# Learned estimates of DFT results for known or invented materials

When YNbO₂(TeO₃)₂ in Cmce is calculated with ML-DFT (r2SCAN), the G-modulus is 46.9 GPa.
We ran ML-r2SCAN with hybrid band edges on amorphous Al0.7Ga0.3O1.5 on InAlAs2 (remark: a learned potential made the glass; this method failed a lab check) and found that its CBO (Al₀.₇Ga₀.₃O₁.₅ relative to InAlAs₂) is 0.97 eV.
When amorphous Ge16Te31Se36S17 is calculated with ML-r2SCAN+rVV10 (remark: a learned potential made the glass), the E_form is -0.06 eV atom⁻¹.
We ran ML-DFT (r2SCAN) on Ga₂FeGeSe₄ in I4̄2m (T/K = 300) and found that its isotopically pure lattice thermal conductivity is 8.6 W m-1 K-1.